Surrogate-model predictions

ML-DFT-HSE06 run on monoclinic HfO2 in P21/c, #14, complex of beryllium at the hafnium position and strontium at the hafnium position finished: complex binding energy (energy released on pairing) for neutral defects = 2.13 eV